| Formula | Theory | Remark | Conduction band step from Al₀.₆₈₇₅Ga₀.₃₁₂₅As₀.₄₃₇₅Sb₀.₅₆₂₅ to In₀.₄₃₇₅Al₀.₅₆₂₅As₀.₁₈₇₅Sb₀.₈₁₂₅ [eV] |
|---|---|---|---|
| Al0.6875Ga0.3125As0.4375Sb0.5625/In0.4375Al0.5625As0.1875Sb0.8125 on GaSb(001) | ML-HSE06+SOC | this method failed a lab check | 0.06 |